Surrogate-model predictions

According to estimated HSE06, the first-neighbour pair formed by N on the O sublattice and the Hf_i defect in monoclinic HfO2 has a charge-neutral pair binding energy of 3.95 eV.
At the estimated HSE06 level, substitutional Si on the N site immediately neighbouring one Sc atom in place of a host Si atom in β-Si3N4 (P63/m) shows a binding energy (positive if they attract) (Sc_Si(0) + Si_N(+1) → Sc_Si–Si_N(+1)) of 2.1 eV.
At the ML-HSE06 level, C on the Si sublattice directly beside Cr at a site normally held by Si in 4H-SiC (P63mc) shows a reaction energy gain for C_Si(0) + Cr_Si(-1) → C_Si–Cr_Si(-1) of 0.29 eV.
At the surrogate HSE06 level, a complex of a Si_Ge substitution and a Sn_Ge substitution in diamond-cubic Ge (Fd-3m) shows a binding energy (positive if they attract) (Fermi level at the conduction band's bottom) of 0.01 eV.
According to ML-HSE06, one La atom in place of a host Zr atom with Li at an interstitial site as its nearest neighbour in monoclinic ZrO2 (P21/c) has a binding energy of the -2 complex of 0.11 eV.
At the estimated HSE06 level, N replacing an As atom next to interstitial Li in zinc-blende AlAs (F-43m) shows a binding energy of the pair in charge state +1 of -0.07 eV.
According to estimated HSE06, Ni at a site normally held by Zn in the first coordination shell of substitutional Ti on the Zn site in zinc-blende ZnS (F-43m) has an energy gain upon Ni_Zn(-1) + Ti_Zn(0) → Ni_Zn–Ti_Zn(-1) of 0.25 eV.
According to ML-HSE06, the Fe_Y-Zr_Y pair in C-type Y2O3 has a complex binding energy with E_F at the conduction band's bottom of 0.1 eV.
According to estimated HSE06, the Sc_Al-Cu_i pair in α-Al2O3 (R-3c) has a complex binding energy for total charge +1 of 0.32 eV.
At the ML-estimated HSE06 level, a Ta atom occupying a Zn site beside Ag at a Zn site in crystalline InGaZnO4, with Ga and Zn ordered in rows (remark: shallow levels aren't counted) shows a E_C − ε(+2/+1) of 0.26 eV.
According to ML-estimated HSE06, Be on B's site next to Zr on B's site in bulk hexagonal BN has a binding energy (positive if they attract) (Be_B(-1) + Zr_B(-1) → Be_B–Zr_B(-2)) of -0.28 eV.
At the surrogate HSE06 level, Ti substituting Zn and migrating via a Zn vacancy in the 0 charge state in zinc-blende ZnTe shows a migration enthalpy of 1.56 eV.